Estimates, from a fitted model

Columns: ML-estimated band gap energy [eV]; ML-estimated enthalpy of formation [eV per atom]; ML-estimated mean atomic volume [Å³ per atom]
Sm2Ti2Se2O5 is 1.25, -3.10, 16.0
strontium europium tantalum oxide Sr2EuTaO6 is 3.60, -3.43, 14.4
europium manganese iron oxide EuMn3Fe4O12 is 1.17, -2.04, 10.3
lithium praseodymium selenide LiPrSe2 is 2.39, -1.90, 24
Al0.54V0.46O2 is 3.32, -2.83, 11.5
potassium platinum sulfide K2Pt3S4 is 1.85, -0.76, 24
Ag3Nb0.6V0.4Te4 is 0.95, -0.23, 30
Zn4Ta2O9 is 4.26, -2.42, 11.5
KZnMoHO5 is 3.97, -1.89, 14.2
Rh(EuO2)3 is 2.35, -2.83, 13.5
K3BN2 is 2.84, -0.59, 19.6
Zr7O12 is 1.80, -3.61, 12.0
samarium titanium sulfide SmTiS3 is 0.51, -1.96, 19.7
lead calcium aluminum sulfide Pb0.99Ca0.01Al2S4 is 2.78, -1.11, 23
AlSb0.7N0.3 is 0.81, -0.41, 22
cesium potassium telluride Cs1.9K0.1Te is 3.29, -1.25, 51